ML-r2SCAN+rVV10 shifted to the HSE06 gap gives AuInMoS$_4$ (space group P$\bar{4}$, #81) an estimated absorption onset energy minus bandgap of 0.237 eV.
ML-r2SCAN+rVV10 shifted to the HSE06 gap gives Na3Li2Y2Er3S10 (space group P-1) (remark: 4f levels left out) an estimated absorption onset energy minus bandgap of 0.681 eV.
ML-r2SCAN+rVV10 shifted to the HSE06 gap gives ordered Sr$_{2.625}$Ca$_{0.375}$SnTe$_4$ (space group R3m, #160) an estimated absorption onset energy minus bandgap of 0.128 eV.
ML-r2SCAN+rVV10 shifted to the HSE06 gap gives C$_{30}$H$_{30}$N$_6$O$_4$ (space group P$\bar{1}$, #2) an estimated absorption onset energy minus bandgap of 0.054 eV.
ML-r2SCAN+rVV10 shifted to the HSE06 gap gives Ba$_6$I$_3$RhSb$_2$ (space group C2/m, #12) an estimated absorption onset energy minus bandgap of 0.115 eV.
ML-r2SCAN shifted to the HSE06 gap gives NdLa2O4Br (space group P63mc) (remark: 4f levels left out) an estimated absorption onset energy minus bandgap of 0.423 eV.
ML-r2SCAN shifted to the HSE06 gap gives Sc2Se5O13 (space group I4mm) an estimated absorption onset energy minus bandgap of 0.106 eV.
ML-r2SCAN shifted to the HSE06 gap predicts that AuF$_4$Na (space group I4/mcm, #140) has an estimated absorption onset energy minus bandgap of 0.409 eV.
ML-r2SCAN shifted to the HSE06 gap predicts that As$_2$CeK$_2$ (space group P$\bar{3}$m1, #164) has an estimated absorption onset energy minus bandgap of 0.162 eV.
ML-r2SCAN shifted to the HSE06 gap gives NaScW2O8 (space group C2/c) an estimated absorption onset energy minus bandgap of 0.128 eV.
ML-r2SCAN shifted to the HSE06 gap predicts that LiNbO3 (space group Pmc21) has an estimated absorption onset energy minus bandgap of 0.183 eV.
ML-r2SCAN shifted to the HSE06 gap gives Nb$_6$O$_{26}$Si$_4$Sr$_3$ (space group P$\bar{6}$2m, #189) an estimated absorption onset energy minus bandgap of 0.361 eV.
ML-r2SCAN+rVV10 shifted to the HSE06 gap gives GeH$_{16}$NO$_3$Si$_{16}$ (space group P2$_1$, #4) an estimated absorption onset energy minus bandgap of 0.110 eV.
ML-r2SCAN+rVV10 shifted to the HSE06 gap predicts that Tb7RhBr12 (space group R-3) (remark: 4f levels left out) has an estimated absorption onset energy minus bandgap of 0.054 eV.
ML-r2SCAN+rVV10 shifted to the HSE06 gap gives H$_{10}$O$_{16}$Si$_{12}$Sr$_2$ (space group P$\bar{1}$, #2) an estimated absorption onset energy minus bandgap of 0.122 eV.
ML-r2SCAN+U shifted to the HSE06 gap predicts that Gd$_5$O$_{15}$V$_6$ (space group R32, #155) has an estimated absorption onset energy minus bandgap of 0.070 eV.